Machine-learning estimates for materials that may not exist.

ML-r2SCAN with HSE06's shift run on amorphous Si40Sb20Te40 (remark: a learned potential made the glass; this method failed a lab check) finished: estimated Tauc optical gap = 0.76 eV
ML-r2SCAN+U run on Cs1 Mo3 Ni2 O12 Tl1 [No. 198], at 300 K finished: κL (isotopically pure) = 0.96 W/m·K
ML-HSE06 run on amorphous Sr47Si30Al23 oxide (remark: a learned potential made the glass) finished: estimated band gap Eg including band-tail states = 5.11 eV
ML-r2SCAN+rVV10 run on Al3 Cu1 Hg4 S7 Te2 [No. 160] finished: lattice contribution to the thermal conductivity at 300 K (directional average, single isotope per element, r2SCAN + BTE) = 0.69 W/m·K
an ML model of the study of a defect (r2SCAN, against HSE06's band edges, with one trapped carrier's self-interaction removed) run on Bi6WO12 [R-3], interstitial In (remark: further charges may be stable) finished: mid-gap defect formation energy in the most favourable chemical-potential limit = 1.76 eV
ML-r2SCAN run on Al1 Ni2 Zn1 [No. 123] finished: free-carrier plasma frequency = 6.70 eV
ML-HSE06 run on Ge1 La8 Mg2 [No. 71] finished: estimated energy band gap = 0.00 eV
ML-r2SCANh run on Mo1 O5 Sn1 [No. 62] finished: static dielectric constant ε0 = 8.6